Estimates for ideal, clean interfaces

| compound | method | remark | result |
|---|---|---|---|
| BaAg5(11-21)/SmRh(110) | ML-predicted r2SCAN+rVV10 | - | work per unit area to separate the interface into two free surfaces 1.9 J/m^2 |
| Pm-3m VRh3(110) on P42/mnm TaO2(110) | ML-predicted r2SCAN+rVV10 | - | work per unit area to separate the interface into two free surfaces 2.4 J/m^2 |
| Ba3SnO(110)/ZrIr3(100) | ML-predicted r2SCAN+rVV10 | - | work per unit area to separate the interface into two free surfaces 2.2 J/m^2 |
| Y(0001) on Ti-ended Ti2AlC(0001) (211 MAX structure) | ML-predicted r2SCAN+rVV10 | this method has passed no lab check, and failed one on pairs that react | reversible work per unit area to separate the interface into two free surfaces 3.1 J/m^2 |
| ThRh3(110)/WN(10-10) | ML-predicted r2SCAN+rVV10 | - | work per unit area to separate the interface into two free surfaces 2.9 J/m^2 |
| Cmcm Pd3S(111) on Fm-3m Au(111) | ML-predicted r2SCAN+rVV10 | - | work per unit area to separate the interface into two free surfaces 2.6 J/m^2 |
| Li(110)/TiO2-ended SrTiO3(001) (cubic perovskite structure) | ML-predicted r2SCAN+rVV10 | this method failed a lab check: a work of adhesion's change between two substrates | reversible work per unit area to separate the interface into two free surfaces 2 J/m^2 |
| R-3m CuInO2(11-20) on F-43m GaAs(100) | ML-predicted r2SCAN+rVV10 | - | work per unit area to separate the interface into two free surfaces 1.2 J/m^2 |